# Values estimated by a neural network for materials that may not exist

amorphous Hf42Al32Nb15Ti11 oxide by ML-r2SCAN meta-GGA (remark: a learned potential made the glass) => total dielectric constant (electronic + ionic) 17.1
a-Ge46Te14S40 by ML-r2SCAN meta-GGA (remark: a learned potential made the glass) => total dielectric constant (electronic + ionic) 19.0
a-B42H58 (1.820 g/cm3) by ML-r2SCAN meta-GGA (remark: a learned potential made the glass) => total dielectric constant (electronic + ionic) 6.56
a-La0.4Zr0.34Hf0.26O1.265N0.357 by ML-r2SCAN meta-GGA (remark: a learned potential made the glass) => total dielectric constant (electronic + ionic) 24.7
Cr28As9Hf63 metallic glass by ML-r2SCAN meta-GGA (remark: a learned potential made the glass) => total dielectric constant (electronic + ionic) 17.8
a-Sn3Se93S4 by ML-r2SCAN meta-GGA (remark: a learned potential made the glass) => total dielectric constant (electronic + ionic) 8.3
amorphous 47.5B2O3–36.1SiO2–16.4Ta2O5 (mol%) by ML-r2SCAN meta-GGA (remark: a learned potential made the glass) => total dielectric constant (electronic + ionic) 5.82
amorphous Al42Sn29In22Ga7 oxide by ML-r2SCAN meta-GGA (remark: a learned potential made the glass) => total dielectric constant (electronic + ionic) 12.3
amorphous 45.6B2O3–40SiO2–14.4Al2O3 (mol%) by ML-r2SCAN meta-GGA (remark: a learned potential made the glass) => total dielectric constant (electronic + ionic) 3.99
amorphous 86TiO2–14SiO2 (mol%) by ML-r2SCAN meta-GGA (remark: a learned potential made the glass) => total dielectric constant (electronic + ionic) 23.8
amorphous Al71Hf29 oxynitride with 46% N by ML-r2SCAN meta-GGA (remark: a learned potential made the glass) => total dielectric constant (electronic + ionic) 13.5
a-Sb27Ta8Se65 by ML-r2SCAN meta-GGA (remark: a learned potential made the glass) => total dielectric constant (electronic + ionic) 24.1
a-H57Bi17B10N16 (2.273 g/cm3) by ML-r2SCAN meta-GGA (remark: a learned potential made the glass) => total dielectric constant (electronic + ionic) 15.2
amorphous Si76Ca24 oxynitride with 70% N by ML-r2SCAN meta-GGA (remark: a learned potential made the glass) => total dielectric constant (electronic + ionic) 9.7
amorphous Zn48Al24Ta15Pb13 oxide by ML-r2SCAN meta-GGA (remark: a learned potential made the glass) => total dielectric constant (electronic + ionic) 14.8
a-Si0.65Zr0.3Ca0.05O0.482N0.979 by ML-r2SCAN meta-GGA (remark: a learned potential made the glass) => total dielectric constant (electronic + ionic) 13.4
amorphous 61SiO2–24TiO2–15MgO (mol%) by ML-r2SCAN meta-GGA (remark: a learned potential made the glass) => total dielectric constant (electronic + ionic) 7.17
amorphous 46.2SnO2–38.2GeO2–15.6In2O3 (mol%) by ML-r2SCAN meta-GGA (remark: a learned potential made the glass) => total dielectric constant (electronic + ionic) 13.0
amorphous 55TeO2–45ZrO2 (mol%) by ML-r2SCAN meta-GGA (remark: a learned potential made the glass) => total dielectric constant (electronic + ionic) 18.4
a-Hf0.94Y0.04La0.02O1.155N0.543 by ML-r2SCAN meta-GGA (remark: a learned potential made the glass) => total dielectric constant (electronic + ionic) 23.1
a-Al0.45Si0.31Zr0.24O0.71N0.71 by ML-r2SCAN meta-GGA (remark: a learned potential made the glass) => total dielectric constant (electronic + ionic) 12.8
amorphous 40.8Ga2O3–59.2GeO2 (mol%) by ML-r2SCAN meta-GGA (remark: a learned potential made the glass) => total dielectric constant (electronic + ionic) 9.7
amorphous Al41Hf33Zr26 oxide by ML-r2SCAN meta-GGA (remark: a learned potential made the glass) => total dielectric constant (electronic + ionic) 16.2
a-Sb52S34Te14 by ML-r2SCAN meta-GGA (remark: a learned potential made the glass) => total dielectric constant (electronic + ionic) 32.9
amorphous 72.9HfO2–22.9SiO2–4.2Ta2O5 (mol%) by ML-r2SCAN meta-GGA (remark: a learned potential made the glass) => total dielectric constant (electronic + ionic) 14.4
amorphous 55B2O3–45SiO2 (mol%) by ML-r2SCAN meta-GGA (remark: a learned potential made the glass) => total dielectric constant (electronic + ionic) 3.64
amorphous Sb19In16Se65 by ML-r2SCAN meta-GGA (remark: a learned potential made the glass) => total dielectric constant (electronic + ionic) 24.2
a-Ge59As8Te28Se5 by ML-r2SCAN meta-GGA (remark: a learned potential made the glass) => total dielectric constant (electronic + ionic) 26.8
amorphous 82SnO2–18SiO2 (mol%) by ML-r2SCAN meta-GGA (remark: a learned potential made the glass) => total dielectric constant (electronic + ionic) 12.7
amorphous 48.1GeO2–44.9TiO2–4.8Ta2O5–2.1La2O3 (mol%) by ML-r2SCAN meta-GGA (remark: a learned potential made the glass) => total dielectric constant (electronic + ionic) 13.7
amorphous La61Si15Hf13Al11 oxide by ML-r2SCAN meta-GGA (remark: a learned potential made the glass) => total dielectric constant (electronic + ionic) 19.7
amorphous Ge71Hf21Al5In3 oxide by ML-r2SCAN meta-GGA (remark: a learned potential made the glass) => total dielectric constant (electronic + ionic) 8.8